Estimated by a model fitted to DFT

formula  theory  remark  interfacial work of separation [J/m2]
Fd-3m LaRu2(100)/Pm-3m Ni3Si(100) stack  ML-estimated r²SCAN+rVV10  -  3.8
Pm-3m Ti3AlN(100)/I-4 Zr3Te(100) stack  ML-estimated r²SCAN+rVV10  -  3
Fm-3m HfB12(110) on Pm-3n W(110)  ML-estimated r²SCAN+rVV10  -  6.8
Im-3m Cr(110)/Pnma GdAlO3(001) stack  ML-estimated r²SCAN+rVV10  this method failed a lab check: work of separation  2.1
P4/mmm Ba2Nb5O9(001)/I41md TaAs(001) stack  ML-estimated r²SCAN+rVV10  -  2.5
R-3m Sb(0001)/I-42m Cu2ZnGeS4(110) stack  ML-estimated r²SCAN+rVV10  this method failed a lab check: work of separation  0.4
Pa-3 PdAs2(110)/P41212 SiO2(100) stack  ML-estimated r²SCAN+rVV10  this method failed a lab check: work of separation  1.4
I4/mmm Mn2Au(103)/Fm-3m Ca(110) stack  ML-estimated r²SCAN+rVV10  -  1.8
I-4 Ni3P(110)/Pm-3m YZn(110) stack  ML-estimated r²SCAN+rVV10  -  3
C2/c Cu6Sn5(110) on Cmcm NbB(001)  ML-estimated r²SCAN+rVV10  -  3.1
Im-3m Na(111)/P6/mmm LaCu2(10-11) stack  ML-estimated r²SCAN+rVV10  -  0.9
Pm-3m HfRu(110)/Pm-3m YAg(100) stack  ML-estimated r²SCAN+rVV10  -  3.1
Pm-3m LaB6(111)/Cmc21 Ge2ON2(100) stack  ML-estimated r²SCAN+rVV10  this method failed a lab check: work of separation  2.3
Pm-3m MgPd(110)/P-4m2 Si3Ge(210) [diamond structure (310)] stack  ML-estimated r²SCAN+rVV10  this method failed a lab check: work of separation  2.2
I41/a BaMoO4(112) on F-43m BN(110)  ML-estimated r²SCAN+rVV10  -  1.1
P63/mmc MoSe2(0001) on R-3c CaCO3(0001)  ML-estimated r²SCAN+rVV10  -  0.3
P63cm GdInO3(10-10)/F-43m NbFeSb(110) stack  ML-estimated r²SCAN+rVV10  -  2
P4/mmm Ba2Nb5O9(001)/C2/m Ga4GeO8(001) stack  ML-estimated r²SCAN+rVV10  this method failed a lab check: work of separation  1.5
Ta-ended Ta2N(10−11)/Zn(0001) interface  ML-estimated r²SCAN+rVV10  this method has passed no lab check, and failed one on pairs that react  3.4
Pm-3m TiIr3(111)/Cmcm ScSi(010) stack  ML-estimated r²SCAN+rVV10  -  3.6
Pm-3m Ti3AlN(100)/Im-3m Mo(100) stack  ML-estimated r²SCAN+rVV10  -  4
Pm-3m TbMg(110) on Pnma HfSi(001)  ML-estimated r²SCAN+rVV10  -  2.1
Fm-3m Li3Sb(100)/P63mc CdS(10-10) stack  ML-estimated r²SCAN+rVV10  -  1
Cmce CoGe2(111) on R32 Ni3S2(01-12)  ML-estimated r²SCAN+rVV10  -  2.4